Within ML-r²SCAN, monoclinic TiSb2Se4 (C2/m, No. 12) is found to have a phonon free energy F_ph(298 K) of -46 meV atom⁻¹.
tetragonal diantimony tetroxide (P4/mcc, No. 124) was studied in ML-r²SCAN, where its phonon free energy F_ph(298 K) equals 39 meV atom⁻¹.
BaY2F8 (C2/m) was studied in ML-r²SCAN, where its phonon free energy F_ph(298 K) equals 9 meV atom⁻¹.
NaSr(N3)3 (C2/c) was studied in ML-r²SCAN, where its phonon free energy F_ph(298 K) equals 68 meV atom⁻¹.